# Neural-network predictions (not simulated directly)

P63/mmc AuSn(10-11) on F-43m GaP(110) / ML-r²SCAN+rVV10 with HSE06 band edges (remark: this method failed a lab check) / electron injection barrier 1.4 eV
cubic Rb2SnI6, at 300 K / ML-r2SCAN meta-GGA / isotopically pure lattice thermal conductivity 0.32 W/(m K)
Pd in P6_3/mmc, dilute limit of Pt doping / ML-r2SCAN meta-GGA / dissolution energy from the elemental solute -0.1 eV
Cs2(NH2)Br in Pnna / ML-HSE06 hybrid DFT / predicted energy band gap 4.2 eV